Zr3Cu4Si2 on a CdS(0001) substrate
functional: ML-r²SCAN
interface energy: -0.8 J/m^2

Ca2ZrSe4 [#55], (101) facet
functional: ML-r2SCAN+rVV10
ionization potential: 5.1 eV

KF(100) (Fm-3m)/CdP2(010) (Pna21) heterojunction
functional: ML-r2SCAN+rVV10 with HSE06 band edges
VBM of KF relative to CdP2: -4.6 eV

K2Ca14Ge3Te9 [P2], (10-1) surface
functional: ML-r2SCAN+rVV10
ionization potential: 3.4 eV